Within ML-DFT-r2SCAN, Zr2Nb8TlFe7 (P63/mmc) is found to have a longitudinal sound velocity vL of 5.19 km/s.